A fitted model's guesses for real and hypothetical materials

amorphous SiO2/HfO2 with an oxide layer of 50% Al and 50% Sc, at 3.6×10¹⁴ cations/cm² | ML-DFT-r2SCAN (remark: a learned potential made the glass; this method failed a lab check; the HfO2 is largely crystalline) | ΔVt: -0.018 V
amorphous Si65Ge18Al17 oxide | ML-r²SCAN+rVV10 (remark: a learned potential made the glass) | mass per unit volume: 2.57 g/cm3
amorphous SiO2/HfO2 with a mixed-oxide dipole layer (75% La, 25% Eu) | ML-DFT-r2SCAN (remark: a learned potential made the glass; this method failed a lab check; the HfO2 is largely crystalline) | ΔVt: -0.597 V
In6Ti6ON10 [C2/m, #12] | ML-DFT-r2SCAN | estimated band-gap energy: 0.00 eV
barium metagermanate [P63/mmc, #194], neutral missing barium atom, Ba-rich | ML-DFT-r2SCAN | energy of formation: 10.33 eV
Nd3TaO7(001) (Cmcm) with an orthorhombic TiSi(110) overlayer | ML-r²SCAN+rVV10 with HSE06 band edges (remark: this method failed a lab check; 4f levels left out) | electron Schottky barrier: 1.38 eV
a-Si0.68B0.32O1.552N0.192 | ML-r²SCAN with HSE06's shift (remark: a learned potential made the glass; this method failed a lab check) | estimated Tauc bandgap Eg: 6.33 eV
Zr3Co2 [R-3c], (11-20) surface | ML-DFT-r2SCAN | surface energy per unit area: 1.87 J m-2
LiMnFeBr6 [P321], (30-32) surface, from the bulk band edges | ML-r²SCAN+U | ionization potential: 7.01 eV
Cu3PSe2S2 [Pmn21, #31], palladium interstitial | an ML model of the study of a defect (r²SCAN, against HSE06's band edges) (remark: further charges may be stable) | ΔHf of the defect at EF = E_VBM + Eg/2 in its most favorable growth limit: 1.91 eV
Np2Ta3Al10Pd38 [R-3m] | ML-DFT-r2SCAN | estimated band-gap energy: 0.00 eV
a-(MgO)0.49(SiO2)0.44(TiO2)0.07 | ML-DFT-r2SCAN (remark: a learned potential made the glass) | formation energy per atom (ΔEf): -2.95 eV per atom
CaHfN2(10-14) surface [R-3m, #166], from the bulk band edges | ML-DFT-HSE06 | ionization potential: 3.85 eV
Ta12Cr6Si2SnW3 [P4/mmm, #123] | ML-DFT-r2SCAN | formation energy from the elements: -0.08 eV per atom
interface between crystalline Ru3ZrC4 and a-Al2O3 | ML-DFT-r2SCAN (remark: a learned potential made the glass; this method failed a lab check) | effective metal work function: 4.07 eV
Ca2Er4Al9Ni3(7 1 -1) surface [C2/m, #12] | ML-DFT-r2SCAN | E_vac − EF: 3.53 eV
Zr2Rh on GaP(110) | ML-DFT-r2SCAN | interfacial energy: -0.51 J m-2
Zr8VTc7N14O2 [Pnma, #62] | ML-r²SCAN+rVV10 | shear modulus: 152 GPa
SnGe3Te2S2 [C2/m] | ML-r²SCAN and r²SCAN+rVV10 | static dielectric constant ε0: 73
Pd2RhSe6 [C2/m, #12] | ML-DFT-HSE06 | estimated band-gap energy: 0.00 eV
Na2TiV2O6 [C2/m, #12] | ML-DFT-HSE06 | estimated band-gap energy: 2.42 eV
a-W10Ge23Se67 | ML-r²SCAN+rVV10 (remark: a learned potential made the glass) | mass per unit volume: 4.58 g/cm3
amorphous Sm0.7Hf0.3O1.65 on 4H-SiC | ML-r²SCAN with hybrid band edges (remark: a learned potential made the glass; this method failed a lab check; 4f levels left out) | conduction band lineup (Sm0.7Hf0.3O1.65 measured from 4H-SiC): 0.09 eV
La5Zn2 [C2/c], (001) surface | ML-DFT-r2SCAN | E_vac − EF: 2.90 eV